Surrogate-model predictions

We ran ML-HSE06 on a substitutional Be impurity at the Al site complexed with a substitutional Sn impurity at the Al site in alpha-Al₂O₃ in No. 167 (remark: shallow levels aren't counted) and found that its (+/2+) level relative to the valence band maximum is 0.48 eV.
When a substitutional C impurity at the Hf site complexed with a substitutional W impurity at the Hf site in m-HfO₂ is calculated with surrogate HSE06 (remark: shallow levels aren't counted), the (+/2+) level relative to the valence band maximum is 3.05 eV.
We ran ML-estimated HSE06 on a substitutional Al impurity at the Ga site complexed with a substitutional Nb impurity at the Ga site in monoclinic Ga₂O₃ (remark: shallow levels aren't counted) and found that its (+/2+) level relative to the valence band maximum is 2.8 eV.
When a substitutional Al impurity at the Si site complexed with a Si-site vacancy in quartz (SiO₂) in No. 154 is calculated with ML-HSE06 (remark: shallow levels aren't counted), the (-/0) level relative to the valence band maximum is 2.16 eV.